* monoclinic sodium thallium indium bromide NaTl3In2Br6 (C2/m, monoclinic): ML-r2SCAN+rVV10 hole mass 0.60 m_e